Estimates for ideal, clean interfaces

ML-r2SCAN+rVV10 gives Im3̄m tungsten(100) on top of Fm3̄m calcium selenide (100) (remark: this method failed a lab check: work of separation) a W_sep of 1.3 J m⁻². ML-r2SCAN+rVV10 predicts that Fm3̄m potassium telluride (110) on top of P1̄ Nb₂Se₉(001) has a W_sep of 0.4 J m⁻². ML-r2SCAN+rVV10 predicts that Pm-3m AuZn(110) on Im-3m Cs(110) has a W_sep of 1 J m⁻². ML-r2SCAN+rVV10 gives Pnnm CuSe2(001) on P63mc ZnO(10-10) (remark: this method failed a lab check: work of separation) a W_sep of 0.8 J m⁻². ML-r2SCAN+rVV10 predicts that Cmmm BiTi₈O₇(010) on top of Fm3̄m rubidium iodide (100) (remark: this method failed a lab check: work of separation) has a W_sep of 0.4 J m⁻². ML-r2SCAN+rVV10 gives 6H SiC(0001)A on P63mc AlN(0001)B a W_sep of 7 J m⁻². ML-r2SCAN+rVV10 predicts that Fm3̄m rubidium chloride (100) on top of Cc gallium(III) selenide (010) has a W_sep of 0.3 J m⁻². ML-r2SCAN+rVV10 gives P6/mmm ytterbium disilicide (101̄1) on top of P6/mmm titanium diboride (0001) a W_sep of 4 J m⁻². ML-r2SCAN+rVV10 predicts that P6/mmm AlB2(10-11) on F-43m LiAlGe(110) (remark: this method failed a lab check: work of separation) has a W_sep of 1.5 J m⁻². ML-r2SCAN+rVV10 gives I4/mcm Hf₂Ge(112) on top of P6/mmm LaZn₅(0001) a W_sep of 3.6 J m⁻². ML-r2SCAN+rVV10 gives Fd3̄m dititanium carbide (100) on top of P4₂/mnm ruthenium dioxide (110) a W_sep of 6.8 J m⁻². ML-r2SCAN+rVV10 predicts that F4̄3m gallium nitride (110) on top of Pnma Ca₃SiO(100) has a W_sep of 1.5 J m⁻².